Estimated by a model fitted to DFT

estimated r2SCAN+rVV10 gives Pnma BaI2(100) deposited on R-3c NaNO3(10-11) a work of separation (WoS) of 0.38 J/m².
estimated r2SCAN+rVV10 gives R-3m PtCoO2(0001) deposited on P-31m CdAs2O6(10-10) (remark: this method failed a lab check: work of separation) a work of separation (WoS) of 3.37 J/m².
estimated r2SCAN+rVV10 gives I4/mcm V5Si3(100) on F-43m CdTe(100) (remark: this method failed a lab check: work of separation) a work of separation (WoS) of 2.17 J/m².
estimated r2SCAN+rVV10 gives Fm-3m K2PtCl6(100) on P213 OsSi(100) a work of separation (WoS) of 1.12 J/m².
estimated r2SCAN+rVV10 gives La(111) on CaWO4(001) (scheelite structure) (remark: this method failed a lab check: a work of adhesion's change between two substrates) an interfacial cleavage energy of 1.16 J/m².
estimated r2SCAN+rVV10 gives P-3m1 La2O2Se(0001) deposited on F-43m CuI(111)B a work of separation (WoS) of 0.54 J/m².
estimated r2SCAN+rVV10 gives Fd-3m ZrW2(100) on C2/m NbSb2(001) a work of separation (WoS) of 3.94 J/m².
estimated r2SCAN+rVV10 predicts that P4bm Ba2TiSi2O8(110) on Pmc21 AlInN2(100) [wurtzite (11-20)] has a work of separation (WoS) of 1.74 J/m².
estimated r2SCAN+rVV10 gives P3121 BeF2(01-11) deposited on Fm-3m Na2S(110) a work of separation (WoS) of 1.33 J/m².
estimated r2SCAN+rVV10 gives R-3m Ti8C5(01-15) on I41/amd ZrSiO4(100) (remark: this method failed a lab check: work of separation) a work of separation (WoS) of 1.58 J/m².
estimated r2SCAN+rVV10 predicts that R-3m NaErS2(10-14) deposited on Fm-3m LiH(100) has a work of separation (WoS) of 0.5 J/m².
estimated r2SCAN+rVV10 gives Fm-3m HfO2(111) deposited on R-3m GeSb2Te4(0001) a work of separation (WoS) of 0.35 J/m².